crystal & space group & method & ionic permittivity \\
\hline
MgAu2Ba2O2S2 & I4/mmm, #139 & ML-r2SCAN and PBEsol+U & 13 \\
Al2Sr2SiO7 & P21, #4 & ML-r2SCAN & 5 \\